Within ML-DFT-r2SCAN, amorphous zirconia covered by InZn (remark: a learned potential made the glass) is found to have an unrelaxed Wad of 0.58 J/m^2.
P6/mmm YCu5(0001) on P63/mmc Zr(0001) was studied in ML-r2SCAN+rVV10 (remark: this method failed a lab check), where its work of separation per unit area equals 3.66 J/m^2.
GdIr2PtO4 (P-3, no. 147) was studied in ML-DFT-r2SCAN, where its E_f equals -1.48 eV per atom.
LiRaLuS3 (Cmcm, no. 63) was studied in ML-DFT-HSE06, where its estimated electronic band gap equals 2.92 eV.